# Learned estimates of DFT results for possibly hypothetical materials

[an ML model of the study of adsorption in HSE06 (starting from r2SCAN+rVV10's structures)] C₈H₂I₃NO₄Pb (0001) surface in P3₁: adsorption energy E_ads of CO calculated with the HSE06 hybrid functional = -0.09 eV
[ML-r2SCAN+rVV10] As₂Se₂S bilayer (remark: this method failed a lab check): interlayer separation energy = 0.313 J/m²
[ML-r2SCAN] strontium in copper at 450 K: Gibbs energy of GB segregation = -1.99 eV
[ML-r2SCAN] bcc Ta, dilute Si impurity: impurity solution energy relative to its pure element = -0.68 eV
[ML-r2SCAN] LiLuAs₄S₇ in P3̄1m, at 300 K: isotope-pure lattice thermal conductivity (LTC) = 1.34 W/m·K
[an ML model of a dielectric-dependent hybrid + SOC] Sr₀.₅Pb₀.₅ZrO₃–LuScO₃ heterointerface on a (001) NaTaO₃ substrate (remark: this method failed a lab check): conduction band step from Sr₀.₅Pb₀.₅ZrO₃ to LuScO₃ = 2.07 eV
[an ML model of a learned potential] amorphous La₂O₃-SiO₂-MgO (molar ratio 26.6:39.2:34.2): mass per unit volume = 4.59 g/cm³
[ML-r2SCAN+rVV10 with HSE06 band edges] Ru(0001) coating on LiGaO₂(010) (β-NaFeO2 type): n-type SBH = 1.63 eV
[ML-HSE06] cadmium zinc telluride (CdZnTe₂) in I4̄2d, silicon-on-cadmium substitution (remark: further charges may be stable): (0/-) acceptor level above the valence band = 1.93 eV
[ML-r2SCAN] YCu2 in P6/mmm, (10-12) surface: WF = 3.35 eV
[ML-r2SCAN] copper tin iridium selenide (CuSnIrSe₄) in Imma, (101) surface plane, from the bulk band edges: ionisation energy = 4.99 eV
[ML-r2SCAN] crystalline TcW/Al₂O₃, interfacial oxygen 2 nm⁻² (remark: a learned potential made the glass; this method failed a lab check): effective gate work function φm,eff = 4.51 eV
[ML-r2SCAN] Ti₃MoY₂ intermetallic in Cmmm, (151) surface plane: γ_surf = 1.37 J/m²
[ML-r2SCAN+rVV10 with HSE06 band edges] orthorhombic CaSO₄(100)/cubic AlAs(100) junction: valence band step from AlAs to CaSO₄ = -4.43 eV
[ML-r2SCAN] magnesium manganese germanide (MgMnGe) in P4/nmm: shear modulus = 44.5 GPa
[ML-r2SCAN] Sr₃B₂P₄ in P2₁2₁2₁: effective mass of holes = 1.21 mₑ
[ML-r2SCAN] HfCrAs2 in P-3m1: ωp = 2.91 eV
[ML-r2SCAN+D3] amorphous Ge₅₅Te₃₉Sb₆ (remark: a learned potential made the glass): ΔE_form = 0.07 eV/atom
[ML-r2SCAN+rVV10] CsAg3S2 in P-3m1, (0001) surface: ionisation energy = 3.54 eV
[ML-r2SCAN on a learned potential's paths] MoTeO₆ in C2/c, molybdenum diffusing interstitially, ion charge: 2, path: the easiest: migration barrier = 1.66 eV
[ML-r2SCAN] niobium cobalt carbide (Nb₃Co₃C) in Fd3̄m, neutral cobalt-site vacancy, Co-rich: E_form = 1.84 eV
[ML-r2SCAN+rVV10 with HSE06 band edges] Ag(001) on ScN(001) (rock salt structure): n-type SBH = -0.10 eV
[ML-r2SCAN+rVV10] K₃HfZr₂Ag₃Te₉ in P1: shear modulus = 10.0 GPa
[ML-r2SCAN and r2SCAN+rVV10] MgCdSO in I4₁md: ε(0) = 8.7
[ML-r2SCAN with HSE06 band edges] TaPt3 on SiGe(001) (remark: this method failed a lab check): n-type SBH = 0.75 eV
[ML-r2SCAN+rVV10] single-layer SnS contacted by Ta(111): unrelaxed W_sep = 5.29 J/m²
[ML-r2SCAN] barium hafnium cadmium nitride (Ba₇Hf₂CdN₈) in P1̄: high-frequency dielectric constant = 6.28
[ML-r2SCAN] Bi₆O₅F₈ in P1: effective mass of holes = 8.9 mₑ
[ML-r2SCAN] CuPdPt₆ intermetallic in P4/mmm: estimated Eg = 0.00 eV
[ML-r2SCAN] lanthanum scandium gallium oxide (La₂ScGaO₆) in P1̄ (remark: without LO-TO splitting): highest phonon wavenumber at q = 0 (without LO–TO splitting) = 694 cm^-1
[ML-HSE06] As₄H₄Mn₃O₁₀P₂ in P1̄: estimated Eg = 4.10 eV
[ML-r2SCAN] ScCu₂Au intermetallic in Pmmn: bulk elastic modulus = 127 GPa